# ML estimates for possibly hypothetical materials (not simulated directly)

- Bi3O2F4 in P-3: ML-HSE estimated band gap 1.12 eV
- Zr24GeO47 in P1: ML-r²SCAN (remark: without LO-TO splitting) highest Γ-point phonon frequency 755 cm⁻¹
- Cu3Al(100) (Pmmn) deposited on MgAl2Se4(0001) (R-3m): ML-r2SCAN+rVV10 (remark: this method failed a lab check) interfacial work of separation 0.35 J m⁻²
- monoclinic Ga1 Ir2 Sn2 Zr1 in P2/m, #10: ML-r²SCAN estimated band gap 0.00 eV
- tetragonal Pd9 Ru5 Sm2 in I4/mmm, #139, (102) surface plane: ML-r²SCAN work function Φ 4.24 eV
- amorphous Ge0.2As0.04Te0.5S0.26: ML-r2SCAN+D3 (remark: a learned potential made the glass) estimated bandgap without tail states 1.20 eV
- monoclinic F3 Na2 Tl1 in C2/m, #12: ML-HSE estimated band gap 4.41 eV
- Ti4Ta2InZr4Sb3 in P-3m1: ML-GGA-PBEsol E_f -0.41 eV atom⁻¹
- Ca4Ga5Ag5As2 in I4/mmm: ML-r²SCAN shear modulus 29.9 GPa
- orthorhombic F4 Fr1 La1 in Pnma, #62: ML-r²SCAN shear modulus 22.6 GPa
- bcc wolfram, dilute Ag impurity: ML-r²SCAN solution energy relative to the elemental solute 2.68 eV
- Er3Si5 on 4H-SiC(0001): ML-r2SCAN with HSE06 band edges (remark: this method failed a lab check; 4f levels left out) electron injection barrier 1.29 eV